Y3RuSn3 in C2/m by ML-DFT-r2SCAN → bulk modulus 82 GPa